Estimated by a model fitted to DFT

Compound; Symmetry; Case; Theory; Remark; Result
monoclinic ZrO2; P21/c; O-site Cl next to O-site S; estimated HSE06; -; binding energy (Fermi level at the conduction band minimum, energy released on pairing) 0.46 eV
monoclinic HfO2; -; O-site C next to Hf-site Mn; ML-predicted HSE06; -; binding energy (C_O^••• + Mn_Hf′ → (C_O-Mn_Hf)^••, energy released on pairing) 3.22 eV
3C-SiC; F-43m; Cl on C's site next to P on Si's site; ML-HSE06; -; binding energy (neutral defects, energy released on pairing) 0.87 eV
alpha-Al2O3; -; Al-site Lu next to Al-site Y; surrogate HSE06; -; binding energy (Lu_Al^× + Y_Al^× → (Lu_Al-Y_Al)^×, energy released on pairing) 0.07 eV
rutile GeO2; P42/mnm; Lu on Ge's site next to interstitial vanadium (V, which isn't a vacancy); ML-estimated HSE06; -; binding energy (Lu_Ge′ + vanadium_i^• → (Lu_Ge-vanadium_i)^×, energy released on pairing) 0.85 eV
tungstenite (WS2); P63/mmc; W-site Ti next to a vacancy on the W sublattice; ML-predicted HSE06; -; binding energy (Ti_W′ + V_W′ → (Ti_W-V_W)′′, energy released on pairing) 0.49 eV
ordered Hf0.5Zr0.5O2; Pc; interstitial Li next to the O self-interstitial, ordered alloy structure; surrogate HSE06; -; binding energy (Li_i′ + O_i′′ → (Li_i-O_i)′′′, energy released on pairing) 0.4 eV
GaN; -; Ga-site Mn next to interstitial Fe; ML-estimated HSE06; shallow levels aren't counted; ε(2+/+) − Ev 0.77 eV
bixbyite In2O3; Ia-3; Ba on In's site next to interstitial F; ML-estimated HSE06; -; binding energy (Ba_In′ + F_i^× → (Ba_In-F_i)′, energy released on pairing) 0.64 eV
diamond cubic Si; Fd-3m; Sc on Si's site next to interstitial O; ML-estimated HSE06; -; binding energy (Sc_Si^• + O_i^× → (Sc_Si-O_i)^•, energy released on pairing) 1.17 eV
monoclinic Ga2O3; -; vacancy on the Ga sublattice next to the O self-interstitial; surrogate HSE06; -; binding energy (V_Ga^• + O_i^× → (V_Ga-O_i)^•, energy released on pairing) 2.24 eV
α-quartz SiO2; P3221; Te on O's site next to a vacancy of O; ML-HSE06; -; binding energy (Fermi level at the conduction band minimum, energy released on pairing) 1.45 eV
HfSiO4; I41/amd; Si antisite on the Hf site next to interstitial F; surrogate HSE06; -; binding energy (Fermi level at the conduction band minimum, energy released on pairing) -0.23 eV